Predictions of a model fitted to DFT for possibly hypothetical materials (not first-principles results):

When amorphous Hf66Mg27P7 oxide is calculated with ML-r2SCAN with HSE06's shift (remark: a learned potential made the glass; this method failed a lab check), the refractive index at 633 nm is 1.965.
We ran ML-r2SCAN meta-GGA on tetragonal Ag2As3Rh4Sb (P-4m2) and found that its imaginary dielectric function ε_2 (interband only) at 0.75 eV is 35.8.